Estimated by a model fitted to DFT

{"compound": "BaZnO₂(101̄0) with a Ni₂In₃(101̄0) overlayer", "method": "ML-predicted r2SCAN+rVV10", "remark": "this method failed a lab check: work of separation", "interface separation energy [J/m2]": 1.31}